| Formula | Space group | Theory | Remark | Result |
|---|---|---|---|---|
| GdW2O6N | Pa-3 | ML-r2SCAN | - | B_0 49.9 GPa |
| amorphous Ge21In17Te62 | - | ML-r2SCAN+rVV10 | a learned potential made the glass | modulus of elasticity in tension 24.9 GPa |
| VPt2F8 | C2/m | ML-r2SCAN+U | - | electron band mass 5.5 m_e |
| double-layer TaFeSe3 | - | ML-r2SCAN+rVV10 | this method failed a lab check | reversible work of separation per unit interface area 0.315 J m-2 |